Machine-learning estimates, not calculations

orthorhombic LaBO3(100) deposited on orthorhombic Bi2SiO5(110) / surrogate r2SCAN+rVV10 / work of separation (WoS): 1 J m⁻²
monoclinic Cu6Sn5(110) deposited on cubic RuAl(100) / surrogate r2SCAN+rVV10 / work of separation (WoS): 4.2 J m⁻²
body-centered cubic Na(110) deposited on trigonal BaMg2Bi2(0001) / surrogate r2SCAN+rVV10 (remark: this method failed a lab check: work of separation) / work of separation (WoS): 0.5 J m⁻²
MAX-phase Ti2GaN(10-10) deposited on orthorhombic PtSi(101) / surrogate r2SCAN+rVV10 / work of separation (WoS): 2.1 J m⁻²
Fm-3m ErSb(100) on Pm-3m BaMoO3(100) / surrogate r2SCAN+rVV10 / work of separation (WoS): 1.5 J m⁻²
cubic MgAg(100) deposited on zircon-type ZrSiO4(110) / surrogate r2SCAN+rVV10 (remark: this method failed a lab check: work of separation) / work of separation (WoS): 1.1 J m⁻²
tetragonal MoO2(001) deposited on bcc Cr(110) / surrogate r2SCAN+rVV10 / work of separation (WoS): 3 J m⁻²
Fm-3m ErAs(100) on P42/mnm RuO2(101) / surrogate r2SCAN+rVV10 / work of separation (WoS): 1.9 J m⁻²
full-Heusler Co2MnGe(110) deposited on tetragonal CdSiAs2(110) / surrogate r2SCAN+rVV10 (remark: this method failed a lab check: work of separation) / work of separation (WoS): 2.2 J m⁻²
cubic spinel ZnAl2S4(100) deposited on monoclinic HfZrO4(001) [ferroelectric hafnia (100)] / surrogate r2SCAN+rVV10 / work of separation (WoS): 0.9 J m⁻²
Li(110) on top of FeB-structured HfSi(111) / surrogate r2SCAN+rVV10 (remark: this method has passed no lab check, and failed one on pairs that react) / interfacial cleavage energy: 1.9 J m⁻²
cubic CoAl(100) deposited on hexagonal ScTe(10-13) / surrogate r2SCAN+rVV10 / work of separation (WoS): 3.9 J m⁻²
hexagonal NbSe2(0001) deposited on cubic LaSn3(111) / surrogate r2SCAN+rVV10 / work of separation (WoS): 1.1 J m⁻²
Fd-3m Ti2C(111) on P63/mmc Dy(0001) / surrogate r2SCAN+rVV10 / work of separation (WoS): 3.3 J m⁻²
Pb(001) on KCl(001) (rock salt structure) / surrogate r2SCAN+rVV10 (remark: this method failed a lab check: a work of adhesion's change between two substrates) / interfacial cleavage energy: 0.2 J m⁻²
monoclinic Cu6Sn5(100) deposited on full-Heusler Co2MnGe(110) / surrogate r2SCAN+rVV10 / work of separation (WoS): 2.6 J m⁻²
Au(111) on top of orthorhombic perovskite-structured CaSnO3(001) / surrogate r2SCAN+rVV10 (remark: this method failed a lab check: a work of adhesion's change between two substrates) / interfacial cleavage energy: 1 J m⁻²
body-centered cubic Mo(110) deposited on tetragonal Cu2HgSiTe4(001) / surrogate r2SCAN+rVV10 (remark: this method failed a lab check: work of separation) / work of separation (WoS): 2.5 J m⁻²
P4/nmm CuMnAs(100) on P63mc ZnS(10-10) [4H polytype] / surrogate r2SCAN+rVV10 (remark: this method failed a lab check: work of separation) / work of separation (WoS): 1.2 J m⁻²
Ru(0001) on top of B-terminated aluminium diboride-structured YB2(0001) / surrogate r2SCAN+rVV10 (remark: this method has passed no lab check, and failed one on pairs that react) / interfacial cleavage energy: 6 J m⁻²
C2/m Ni3Sn4(20-1) on P63/mmc Mg(10-10) / surrogate r2SCAN+rVV10 / work of separation (WoS): 1.8 J m⁻²
Cr(110) on top of YB-terminated aluminium diboride-structured YB2(11−21) / surrogate r2SCAN+rVV10 (remark: this method has passed no lab check, and failed one on pairs that react) / interfacial cleavage energy: 4 J m⁻²
Pnma Mg2SiO4(100) on Imma Zn2SnO4(001) [spinel (100)] / surrogate r2SCAN+rVV10 / work of separation (WoS): 1.9 J m⁻²
I4/mcm Fe2B(001) on I-42d CuBS2(101) / surrogate r2SCAN+rVV10 (remark: this method failed a lab check: work of separation) / work of separation (WoS): 2.3 J m⁻²
P-6m2 TaN(11-20) on Pnma YCuS2(001) / surrogate r2SCAN+rVV10 (remark: this method failed a lab check: work of separation) / work of separation (WoS): 1.4 J m⁻²
tetragonal TiSb2(112) deposited on orthorhombic Ni2Si(001) / surrogate r2SCAN+rVV10 / work of separation (WoS): 2.4 J m⁻²
orthorhombic Ti3B4(001) deposited on ε-GaSe(0001) / surrogate r2SCAN+rVV10 (remark: this method failed a lab check: work of separation) / work of separation (WoS): 1.3 J m⁻²
α-GaF3(10-14) deposited on monoclinic BiSe2(100) / surrogate r2SCAN+rVV10 / work of separation (WoS): 0.7 J m⁻²
rhombohedral PdCoO2(01-12) deposited on 2H delafossite AgAlO2(10-10) / surrogate r2SCAN+rVV10 (remark: this method failed a lab check: work of separation) / work of separation (WoS): 1.5 J m⁻²
cubic TaN(100) deposited on cubic BaSnO3(100) / surrogate r2SCAN+rVV10 (remark: this method failed a lab check: work of separation) / work of separation (WoS): 2.6 J m⁻²
hexagonal YSi2(10-10) deposited on tetragonal WB(112) / surrogate r2SCAN+rVV10 / work of separation (WoS): 2.7 J m⁻²
Pm-3n Cr3Si(111) on Pm-3m TmIn3(100) / surrogate r2SCAN+rVV10 / work of separation (WoS): 3.2 J m⁻²